Machine-learning estimates, not calculations

polar orthorhombic HfO2, nearest-neighbour pair of a single Mn interstitial and a single Sc atom replacing Hf
functional: estimated HSE06
stabilization energy of the pair in Sc_Hf(-1) + Mn_i(+3) → Sc_Hf–Mn_i(+2): 1 eV

diamond cubic Si in Fd-3m, Bi on Si's site next to O on Si's site
functional: estimated HSE06
charge-neutral pair binding energy: 1.82 eV